Machine-learning estimates, not calculations

When Ti<sub>8</sub>C<sub>5</sub>(01-12) (R-3m) grown on Fe(110) (Im-3m) is calculated with ML-r2SCAN+rVV10, the work of separation is 3.8 J/m². When Pd<sub>3</sub>S(111) (Cmcm) grown on WO<sub>3</sub>(001) (P4/nmm) is calculated with ML-r2SCAN+rVV10 (remark: this method failed a lab check: work of separation), the work of separation is 0.7 J/m². We ran ML-r2SCAN+rVV10 on Pm-3m FeNi3(100) on Fd-3m Ge(111) (remark: this method failed a lab check: work of separation) and found that its work of separation is 2.9 J/m². We ran ML-r2SCAN+rVV10 on Fm-3m Ag(110) on Fm-3m CdF2(111) (remark: this method failed a lab check: work of separation) and found that its work of separation is 0.7 J/m². We ran ML-r2SCAN+rVV10 on PdGa(110) (P2<sub>1</sub>3) grown on Ca<sub>2</sub>SiO<sub>4</sub>(100) (Pnma) (remark: this method failed a lab check: work of separation) and found that its work of separation is 1.2 J/m². When the Al(001)/Si-terminated V<sub>3</sub>Si(111) interface is calculated with ML-r2SCAN+rVV10 (remark: this method has passed no lab check, and failed one on pairs that react), the work of separation is 3.2 J/m². When Co<sub>2</sub>Si(100) (Pnma) grown on C(110) (Fd-3m) is calculated with ML-r2SCAN+rVV10 (remark: this method failed a lab check: work of separation), the work of separation is 4.8 J/m². When R-3m CuAlO2(01-12) on P4/nmm ThOS(001) is calculated with ML-r2SCAN+rVV10, the work of separation is 0.5 J/m². We ran ML-r2SCAN+rVV10 on P21/m HfS3(001) on Cmcm CaPtO3(110) and found that its work of separation is 0.6 J/m². When Pm-3n W(111) on Immm Rb2PtS2(011) is calculated with ML-r2SCAN+rVV10 (remark: this method failed a lab check: work of separation), the work of separation is 1.5 J/m². When NdSe(100) (Fm-3m) grown on Ti<sub>4</sub>O<sub>5</sub>(100) (I4/m) is calculated with ML-r2SCAN+rVV10, the work of separation is 1.7 J/m². We ran ML-r2SCAN+rVV10 on the NiAl(110)/Pd<sub>2</sub>Si(0001) interface (remark: this method has passed no lab check, and failed one on pairs that react) and found that its work of separation is 3 J/m². When YH<sub>2</sub>(111) (Fm-3m) grown on V<sub>2</sub>GaC(0001) (P6<sub>3</sub>/mmc) is calculated with ML-r2SCAN+rVV10, the work of separation is 2.6 J/m². We ran ML-r2SCAN+rVV10 on Sr<sub>3</sub>BiN(110) (Pm-3m) grown on MgSc<sub>2</sub>S<sub>4</sub>(110) (Fd-3m) and found that its work of separation is 1.6 J/m². We ran ML-r2SCAN+rVV10 on Nb(110) on Ta2O5(110) (B-type pentoxide structure) (remark: this method failed a lab check: a work of adhesion's change between two substrates) and found that its work of separation is 2 J/m². When LiTl(100) (Pm-3m) grown on LaSn<sub>3</sub>(111) (Pm-3m) is calculated with ML-r2SCAN+rVV10, the work of separation is 1.2 J/m². When SrF<sub>2</sub>(111) (Fm-3m) grown on GeTe(100) (Fm-3m) is calculated with ML-r2SCAN+rVV10, the work of separation is 0.2 J/m². We ran ML-r2SCAN+rVV10 on FePt(100) (P4/mmm) grown on BiVO<sub>4</sub>(010) (C2/c) (remark: this method failed a lab check: work of separation) and found that its work of separation is 1.7 J/m². When PdGa(110) (P2<sub>1</sub>3) grown on MgWO<sub>4</sub>(010) (P2/c) is calculated with ML-r2SCAN+rVV10 (remark: this method failed a lab check: work of separation), the work of separation is 0.6 J/m². When LaSeF(10-10) (P6<sub>3</sub>/mmc) grown on MgGeAs<sub>2</sub>(001) (I-42d) is calculated with ML-r2SCAN+rVV10, the work of separation is 0.8 J/m². We ran ML-r2SCAN+rVV10 on Pa(101) (I4/mmm) grown on Ba<sub>2</sub>HfS<sub>4</sub>(001) (I4/mmm) (remark: this method failed a lab check: work of separation) and found that its work of separation is 1.2 J/m². We ran ML-r2SCAN+rVV10 on HoMg(100) (Pm-3m) grown on Ti<sub>3</sub>SiC<sub>2</sub>(0001) (P6<sub>3</sub>/mmc) and found that its work of separation is 3.5 J/m². We ran ML-r2SCAN+rVV10 on HfS<sub>2</sub>(0001) (P-3m1) grown on CaAgAs(10-10) (P-62m) and found that its work of separation is 0.7 J/m². When Ni<sub>3</sub>Sn<sub>4</sub>(100) (C2/m) grown on KZnF<sub>3</sub>(100) (Pm-3m) is calculated with ML-r2SCAN+rVV10 (remark: this method failed a lab check: work of separation), the work of separation is 0.9 J/m². We ran ML-r2SCAN+rVV10 on Lu(0001) (P6<sub>3</sub>/mmc) grown on ZnSe<sub>2</sub>(110) (Pa-3) (remark: this method failed a lab check: work of separation) and found that its work of separation is 3.6 J/m². We ran ML-r2SCAN+rVV10 on NaTmS<sub>2</sub>(10-14) (R-3m) grown on Bi<sub>4</sub>Te<sub>3</sub>(10-11) (R-3m) and found that its work of separation is 0.5 J/m². When Cu(111) (Fm-3m) grown on Ta<sub>3</sub>AlC<sub>2</sub>(0001) (P6<sub>3</sub>/mmc) is calculated with ML-r2SCAN+rVV10, the work of separation is 4.3 J/m². When SnTe(110) (Fm-3m) grown on SnSe(100) (Pnma) is calculated with ML-r2SCAN+rVV10, the work of separation is 0.4 J/m². When the Ga(010)/brookite-type TiO<sub>2</sub>(001) interface is calculated with ML-r2SCAN+rVV10 (remark: this method failed a lab check: a work of adhesion's change between two substrates), the work of separation is 0.8 J/m². When Ti<sub>8</sub>C<sub>5</sub>(01-12) (R-3m) grown on RuO<sub>2</sub>(110) (P4<sub>2</sub>/mnm) is calculated with ML-r2SCAN+rVV10, the work of separation is 6.5 J/m². When the Re(0001)/BeAl<sub>2</sub>O<sub>4</sub>(100) interface is calculated with ML-r2SCAN+rVV10 (remark: this method failed a lab check: a work of adhesion's change between two substrates), the work of separation is 1.6 J/m². When Fm-3m Pd(100) on Fm-3m SnF3(100) is calculated with ML-r2SCAN+rVV10 (remark: this method failed a lab check: work of separation), the work of separation is 0.6 J/m².